Predictions of a model fitted to DFT for materials that may not exist.

When rhombohedral RbYS2 (10-14)/rhombohedral RbHoSe2 (10-14) is calculated with ML-r2SCAN+rVV10 with HSE06 band edges (remark: 4f levels left out), the valence band discontinuity ΔE_v (positive if higher in RbYS2) is -0.69 eV.
When a native O interstitial in Ti9GeO20 (Pca21, orthorhombic) is calculated with ML-r2SCAN with HSE06 band edges (remark: further charges may be stable), the E(0/1+) - E_VBM is 1.32 eV.
We ran ML-r2SCAN+rVV10 with HSE06 band edges on monolayer WSSe (S side down) on Ti2CCl2 (remark: this method failed a lab check) and found that its n-type Schottky barrier is 0.72 eV.
We ran ML-r²SCAN on the (21-30) surface of AlO (P63/m) (from the bulk band edges) and found that its ionization energy is 5.16 eV.
We ran ML-r²SCAN on the (001) face of K5CuO2Se (P4/mmm, tetragonal) (from the bulk band edges) and found that its ionization energy is 2.01 eV.
When melt-quenched amorphous Hf0.84Si0.1Li0.06O1.743N0.111 is calculated with ML-r²SCAN (remark: a learned potential made the glass), the static relative permittivity ε_r is 17.6.
We ran ML-r²SCAN on the (0001) face of MgSb2Te4 (R-3m, rhombohedral) (from the bulk band edges) and found that its ionization energy is 4.80 eV.
When K6In2O7 (P21/c) is calculated with ML-r2SCAN+U, the predicted E_g is 2.40 eV.
We ran ML-r²SCAN on Nb4InSiRh2 (P-6m2, hexagonal) and found that its plasma frequency is 3.57 eV.
We ran ML-r2SCAN+rVV10 on the interface between CuAu (101) and Ca-terminated orthorhombic perovskite-structured CaZrO3 (010) (remark: this method failed a lab check) and found that its ideal work of separation is 0.98 J/m^2.
We ran ML-DD-RSH-CAM on an Al-on-Ge substitution in GeS2 (P21/c, monoclinic) (remark: further charges may be stable) and found that its E(1-/0) - E_VBM is 1.19 eV.
When melt-quenched amorphous Ti0.68Ca0.32O1.042N0.426 is calculated with ML-r2SCAN with HSE06's shift (remark: a learned potential made the glass; this method failed a lab check), the predicted E_g (Tauc) is 3.44 eV.
We ran ML-r2SCAN+rVV10 with HSE06 band edges on single-layer ZrS2 on a Ta2Se electrode (remark: this method failed a lab check) and found that its n-type Schottky barrier is 0.26 eV.
When F on Se's site in BaSe (Fm-3m) (in the growth that favours it most) is calculated with ML-r2SCAN+rVV10 with HSE06 band edges (remark: further charges may be stable), the formation energy with the Fermi level at midgap is -0.40 eV.
We ran ML-r2SCAN+rVV10 with HSE06 band edges on cubic NaBr (100)/CsTeCl3 (100) (Pm-3m) and found that its valence band discontinuity ΔE_v (positive if higher in NaBr) is -1.20 eV.
When the (11-20) surface of Nb3S4 (P63/m) is calculated with ML-RPBE, the E_ads(H) from RPBE is -0.41 eV.